# ML estimates

Q: What does ML-r2SCAN+rVV10 give for 57SnO2·39BaO·4CaO glass (remark: a learned potential made the glass)?
A: The ΔE_form is -2.24 eV per atom.

Task: estimate the ML-r2SCAN on a learned potential's paths result for migration of the Co vacancy in HfCo2 intermetallic [Fd-3m, #227] (path: the easiest).
Answer: E_mig 1.39 eV

Q: What does ML-r2SCAN give for Zr2NiGa3 intermetallic [P2/m, #10]?
A: The bulk modulus B0 is 131 GPa.

Q: What does ML-r2SCAN give for a Ti3W/a-SiO2 stack (remark: a learned potential made the glass)?
A: The rigid work of separation is 3.25 J m⁻².

Task: estimate the ML-r2SCAN+rVV10 result for amorphous Al47Cr30Ni23 oxide (remark: a learned potential made the glass).
Answer: mass per unit volume 4.17 g/cm^3

Task: estimate the ML-r2SCAN result for ordered Zr0.5Ti0.5Rh [P4/mmm, #123].
Answer: predicted Eg 0.00 eV

Task: estimate the ML-r2SCAN+D4 result for Pd2Sb [P3m1].
Answer: predicted Eg 0.00 eV

Task: estimate the ML-r2SCAN+rVV10 result for the (01-11) surface of AgAs2 [P-3m1].
Answer: electron work function 4.74 eV

Task: estimate the ML-r2SCAN result for the neutral La vacancy (V_La) in AgLaO2 (silver lanthanum oxide) [R-3m, #166] (La-rich).
Answer: defect formation enthalpy ΔHf 12.70 eV

Task: estimate the ML-r2SCAN result for a dilute Mo solute in Cu [Fm-3m].
Answer: dissolution energy from the elemental solute 2.04 eV

Q: What does ML-r2SCAN+rVV10 give for 47.1B2O3·38.2MgO·14.7SiO2 glass (remark: a learned potential made the glass)?
A: The elastic modulus (E) is 57 GPa.

Task: estimate the ML-r2SCAN result for the (101) surface of ScSb3Se6 [P2_1/m, #11].
Answer: ionisation energy 5.08 eV

Q: What does ML-r2SCAN give for Sr2PdSn2 intermetallic [C2/m, #12]?
A: The bulk modulus B0 is 45.8 GPa.

Task: estimate the ML-r2SCAN result for YIn3 on InAlAs2(001).
Answer: interface energy 0.14 J m⁻²

Q: What does ML-r2SCAN+rVV10 give for the 1L α-In2Se3 (tetrahedral In down)/WSi2(110) interface?
A: The unrelaxed W_sep is 1.67 J m⁻².

Q: What does ML-HSE06 give for Zn2Fe7O12 [I41/amd]?
A: The high-frequency dielectric constant is 5.25.

Task: estimate the ML-r2SCAN+rVV10 result for a film of orthorhombic IrSi(011) on rhombohedral B6As(01-12) (remark: this method failed a lab check).
Answer: work of separation 3.10 J m⁻²

Q: What does ML-G0W0 with spin-orbit coupling give for Ni2WO5 [C2/m]?
A: The predicted Eg is 3.49 eV.

Task: estimate the ML-r2SCAN result for Pt2NiZn intermetallic [P4/mmm, #123].
Answer: predicted Eg 0.00 eV

Q: What does ML-r2SCAN give for Sn3Be2CN4 [P-4m2, #115]?
A: The electron effective mass m* is 0.249 m_e.

Q: What does ML-HSE06 with spin–orbit coupling give for the InGaSb (In fraction 0.4375)/InAlSb (In fraction 0.3125) heterojunction on a (110) GaSb substrate (remark: this method failed a lab check)?
A: The valence band offset (In0.4375Ga0.5625Sb relative to In0.3125Al0.6875Sb) is 0.32 eV.

Task: estimate the ML-r2SCAN result for the (11-20) surface of Sr4NbAl2CN2 [R3m].
Answer: surface energy γ 0.67 J m⁻²

Q: What does an ML model of a dielectric-dependent hybrid with spin–orbit coupling give for PbTiO3/KNb0.5Sb0.5O3 on K0.5Ag0.5Ta0.75Sb0.25O3(001) (remark: this method failed a lab check)?
A: The conduction band offset (KNb0.5Sb0.5O3 relative to PbTiO3) is 0.73 eV.

Task: estimate the ML-HSE06 with spin–orbit coupling result for MgS0.25Se0.75/In0.6875Al0.3125As0.625P0.375 on InP(110) (remark: this method failed a lab check).
Answer: valence band offset (MgS0.25Se0.75 relative to In0.6875Al0.3125As0.625P0.375) -1.74 eV